Surrogate-model predictions for possibly hypothetical materials (not simulated directly).

With ML-r²SCAN, we obtain for Te solute in Cu at 650 K a free energy of solute segregation to grain boundaries of -0.94 eV. Calculations on cubic lead selenide (110)/tetragonal copper gallium sulfide (110) with ML-r2SCAN+rVV10 with HSE06 band edges yield a valence band offset (PbSe relative to CuGaS$_2$) of 0.30 eV. Calculations on Cs2USiAs2O11 in Pmmn with ML-r2SCAN and PBEsol+U yield a static dielectric constant ε$_0$ of 7.6. Calculations on SnCo$_2$As (10$\bar{1}$) in P2$_1$/c, No. 14 with ML-r2SCAN+rVV10 yield a work function Φ of 4.71 eV.